Machine-learning estimates, not calculations

Crystal, Symmetry, Case, Method, Remark, Result
HfO2, Pca21, "As_O-V_O pair with charge +1, polar orthorhombic", ML-HSE06, -, migration enthalpy 2.14 eV
c-BN, -, nearest-neighbour pair of the S-on-N substitution and the Sc-on-B substitution, estimated HSE06, shallow levels aren't counted, ε(+1/0) referenced to the valence band edge 5.6 eV